Estimates, from a fitted model

# ML-estimated band gap energy [electron volts]; ML-estimated high-frequency dielectric constant
Ag<sub>2</sub>InYTe<sub>4</sub> (silver indium yttrium telluride): 1.0 9.6
rhombohedral Bi<sub>0.97</sub>P<sub>0.03</sub>AsTeSe<sub>2</sub> (space group R3m): 0.37 27.7
Ce0.6Zr0.4O2 (space group Fm-3m): 3.2 5.4
K-Au compound KAu: 1.8 7.3
K<sub>4.5</sub>Cr<sub>0.5</sub>TeO<sub>6</sub>: 2.2 2.86
Al0.77In0.23P: 2.4 7.7
CdTe<sub>3</sub> (cadmium telluride): 0.8 15.7
Zn<sub>0.19</sub>Mn<sub>0.81</sub>Ga<sub>2</sub>Se<sub>4</sub> (zinc manganese gallium selenide): 2.5 6.5
Na<sub>2</sub>Li<sub>14</sub>Pr<sub>3</sub>O<sub>14</sub> (sodium lithium praseodymium oxide): 4.7 3.36
P<sub>2</sub>Rh<sub>0.95</sub>Ru<sub>0.05</sub>: 0.9 20.2
Rb3Sc2In3Te9: 1.3 6.4
NaNb0.57Ta0.43O3: 3.5 4.67
Fe0.02Ir0.98S2: 0.9 15.1
CdAg<sub>2</sub>SiS<sub>4</sub>: 2.7 5.5
Cd<sub>0.65</sub>Hg<sub>0.35</sub>Te (cadmium mercury telluride): 0.65 8.9
As0.5P1.5Te3: 1.0 21.8
CdS<sub>0.8</sub>O<sub>0.2</sub>: 2.2 5.3
Si<sub>0.75</sub>Ge<sub>2.25</sub>N<sub>4</sub>: 3.8 4.63
orthorhombic Tb<sub>4</sub>CeAlS<sub>9</sub> (terbium cerium aluminum sulfide) (space group Aea2): 1.9 6.2
Li<sub>0.6</sub>Ge<sub>2</sub>As<sub>1.9</sub>W<sub>0.1</sub>: 1.2 13.0
Cu<sub>5</sub>B<sub>3</sub>O<sub>9</sub>F: 2.4 3.62
Mg<sub>0.7</sub>SiMn<sub>0.3</sub>N<sub>2</sub>: 4.3 4.12
tetragonal HgAgCuGeSe<sub>4</sub> (space group I-4): 0.76 10.4
TiCuSnO<sub>5</sub> (titanium copper tin oxide): 2.5 4.66
Cu<sub>1.53</sub>Ag<sub>0.27</sub>S (copper silver sulfide): 1.8 9.2
rhombohedral Fe<sub>0.72</sub>Al<sub>1.28</sub>O<sub>3</sub> (iron aluminum oxide) (space group R-3c): 2.7 3.94
Nb2AgPO10: 2.3 4.26
tetragonal Sn<sub>0.92</sub>Zr<sub>0.08</sub>O<sub>2</sub> (tin zirconium oxide) (space group P4<sub>2</sub>/mnm): 4.0 4.03
La<sub>4</sub>Mg<sub>9</sub>V<sub>6</sub>O<sub>30</sub> (lanthanum magnesium vanadium oxide): 3.3 3.70
Na<sub>1.4</sub>Li<sub>0.6</sub>NiGe<sub>3</sub>S<sub>8</sub>: 2.3 4.99
BaLaAgSO2: 2.9 5.2
LiNi<sub>3</sub>Sn<sub>2</sub>O<sub>6</sub> (lithium nickel tin oxide): 2.2 5.3